{"formula": "C10H12CoN2O6S", "sg": "C2/c", "xc": "ML-r2SCAN+rVV10", "conduction-band effective mass [mₑ]": 8.8}
{"formula": "ScHf6N9", "sg": "C2/m", "xc": "ML-DFT-r2SCAN", "conduction-band effective mass [mₑ]": 0.46}
{"formula": "H24C21N2O5", "sg": "R3", "xc": "ML-r2SCAN+rVV10", "conduction-band effective mass [mₑ]": 10.4}
{"formula": "CdGa2Se3Te", "sg": "P1", "xc": "ML-r2SCAN+rVV10", "conduction-band effective mass [mₑ]": 0.167}
{"formula": "C8H6N6CoZn", "sg": "C2/c", "xc": "ML-r2SCAN+rVV10", "conduction-band effective mass [mₑ]": 24.7}
{"formula": "LiMnCuSe2", "sg": "C2/m", "xc": "ML-DFT-r2SCAN", "conduction-band effective mass [mₑ]": 0.79}
{"formula": "MgAlSbSe", "sg": "Pca21", "xc": "ML-r2SCAN+rVV10, without spin-orbit coupling, over all directions", "conduction-band effective mass [mₑ]": 0.32}
{"formula": "C19H15YOGe2", "sg": "P2_1", "xc": "ML-r2SCAN+rVV10", "conduction-band effective mass [mₑ]": 4.8}
{"formula": "Br2ClCs4I13Ta2", "sg": "P-4m2", "xc": "ML-r2SCAN+rVV10", "conduction-band effective mass [mₑ]": 1.43}
{"formula": "I4NaRb3", "sg": "Cmmm", "xc": "ML-r2SCAN+rVV10", "conduction-band effective mass [mₑ]": 0.33}
{"formula": "O24P6S2SbY3", "sg": "P1", "xc": "ML-r2SCAN+U", "conduction-band effective mass [mₑ]": 8.6}
{"formula": "NYBiAs", "sg": "R3m", "xc": "ML-r2SCAN+rVV10", "conduction-band effective mass [mₑ]": 0.32}
{"formula": "H6PdC5O", "sg": "P-1", "xc": "ML-r2SCAN+rVV10", "conduction-band effective mass [mₑ]": 2.9}
{"formula": "Ba2BiTaS6", "sg": "C2/m", "xc": "ML-r2SCAN+rVV10", "conduction-band effective mass [mₑ]": 0.35}
{"formula": "Y2HfTe4S", "sg": "Pnma", "xc": "ML-r2SCAN+rVV10", "conduction-band effective mass [mₑ]": 0.69}
{"formula": "As4O24Rb4SSe3", "sg": "Pm", "xc": "ML-DFT-r2SCAN", "conduction-band effective mass [mₑ]": 0.81}
{"formula": "K2Na2Sc2H4S7", "sg": "C2/m", "xc": "ML-r2SCAN+rVV10", "conduction-band effective mass [mₑ]": 1.26}
{"formula": "GaO4P", "sg": "I4_1/amd", "xc": "ML-DFT-r2SCAN", "conduction-band effective mass [mₑ]": 0.42}
{"formula": "RbK2OCl", "sg": "P4/mmm", "xc": "ML-r2SCAN+rVV10", "conduction-band effective mass [mₑ]": 0.42}
{"formula": "CaMgS4Zr", "sg": "I4mm", "xc": "ML-r2SCAN+rVV10", "conduction-band effective mass [mₑ]": 0.36}
{"formula": "AlF6In2Tl", "sg": "P-1", "xc": "ML-DFT-r2SCAN", "conduction-band effective mass [mₑ]": 0.53}
{"formula": "FeGaGe2Li2O8", "sg": "C222_1", "xc": "ML-r2SCAN+U", "conduction-band effective mass [mₑ]": 23.6}
{"formula": "Al3Co2Cu2O8", "sg": "P3_2", "xc": "ML-DFT-r2SCAN", "conduction-band effective mass [mₑ]": 1.85}
{"formula": "Rb4Li5(BO3)3", "sg": "C2/c", "xc": "ML-DFT-r2SCAN", "conduction-band effective mass [mₑ]": 0.55}